Compound  Space group  Case  Theory  Result
La5Au2As3Sb2  P-3m1  (01-14) surface  an ML model of the study of adsorption in HSE06 (starting from r2SCAN's structures)  E_ads(H) from HSE06 -0.39 eV
NaAgGeF6  P-31c  (2-1-16) surface  ML-RPBE  Ead of C using RPBE 4.80 eV
Ba8Sb10O27 (0001)  #148  -  ML-r2SCAN  CO adsorption energy (r2SCAN) -0.37 eV
Zr6GaSb (100)  #200  -  an ML model of the study of adsorption in HSE06 (starting from r2SCAN's structures)  HSE06 adsorption energy of OH -2.31 eV
Co3Cr3Ge2 (10-11)  #155  -  ML-r2SCAN  r2SCAN-calculated hydrogen adsorption energy ΔE_H -0.87 eV
Mg2WO5 (001)  #62  -  an ML model of the study of adsorption in HSE06+D4 (starting from r2SCAN's structures)  energy of adsorption of hydrogen from D4-corrected HSE06 0.42 eV
Zr6CBi (10-11)  #148  -  ML-RPBE  Ead of C using RPBE 0.61 eV
FeAu (101)  #123  -  an ML model of the study of adsorption in HSE06 (starting from r2SCAN's structures)  E_ads(H) from HSE06 -0.39 eV
GeTi9O20  I-4  (211) surface  ML-RPBE  Ead of N using RPBE 2.22 eV
Ti2Zr17 (01-15)  #166  -  an ML model of the study of adsorption in HSE06 (starting from r2SCAN's structures)  E_ads(O) from HSE06 -3.59 eV
Zr10Al5V2N3 (110)  #10  -  ML-r2SCAN  CO adsorption energy (r2SCAN) -2.92 eV
Sc11Al3H2O20 (20-21)  #173  -  an ML model of the study of adsorption in HSE06 (starting from r2SCAN's structures)  HSE06 adsorption energy of H2O -1.24 eV
Sc3Te2Se2 (001)  #12  -  an ML model of the study of adsorption in HSE06 (starting from r2SCAN's structures)  E_ads(O) from HSE06 -0.53 eV
PtZr9Sn2 (100)  #38  -  ML-RPBE  Ead of C using RPBE 0.62 eV
KTa2WGe6N12 (010)  #29  -  an ML model of the study of adsorption in HSE06 (starting from r2SCAN's structures)  E_ads(O) from HSE06 2.16 eV
NbPt3Si (001)  #139  -  ML-RPBE  Ead of O using RPBE 0.11 eV
SrScGa2Al2 (10-11)  #189  -  ML-r2SCAN  r2SCAN-calculated hydrogen adsorption energy ΔE_H -0.58 eV
PdBa2 (0001)  #164  -  an ML model of the study of adsorption in HSE06+D4 (starting from r2SCAN's structures)  energy of adsorption of hydrogen from D4-corrected HSE06 -0.51 eV
Ba7CaSc4Ni8 (0001)  #166  -  ML-RPBE  Ead of H using RPBE -0.47 eV
Mn2Rh5Tc13 (010)  #8  -  ML-RPBE  Ead of N using RPBE -1.28 eV
BaSrPtGa (11-20)  #160  -  ML-RPBE  Ead of H using RPBE -0.35 eV
BaLaCu4 (102)  #47  -  an ML model of the study of adsorption in HSE06+D4 (starting from r2SCAN's structures)  energy of adsorption of hydrogen from D4-corrected HSE06 -0.68 eV
Zr2RuRh (001)  #123  -  an ML model of the study of adsorption in HSE06+D4 (starting from r2SCAN's structures)  energy of adsorption of oxygen from D4-corrected HSE06 -2.53 eV
MgTi7C6H2 (0001)  #166  -  ML-RPBE  CO adsorption energy (RPBE) -0.54 eV
CeCo2Ge2C  P4/mmm  (103) surface  ML-r2SCAN  r2SCAN-calculated nitrogen adsorption energy ΔE_N -0.67 eV
PtInGe  Cmce  (100) surface  ML-r2SCAN  r2SCAN-calculated oxygen adsorption energy ΔE_O 0.70 eV
AsPt2In2 (01-11)  #164  -  ML-RPBE  OH adsorption energy (RPBE) 0.28 eV
CaCu4Ti8 (100)  #139  -  ML-RPBE  Ead of H using RPBE -0.94 eV
TiNbN (01-11)  #156  -  ML-RPBE  Ead of C using RPBE 0.83 eV
Ta2Si3CO13 (110)  #3  -  an ML model of the study of adsorption in HSE06+D4 (starting from r2SCAN+rVV10's structures)  CO adsorption energy (HSE06+D4) -0.73 eV
Ba2Pt2Al (011)  #71  -  an ML model of the study of adsorption in HSE06 (starting from r2SCAN's structures)  E_ads(O) from HSE06 -1.54 eV
LaY3Ga3CoSi2 (101)  #121  -  ML-r2SCAN  NH3 adsorption energy (r2SCAN) -1.13 eV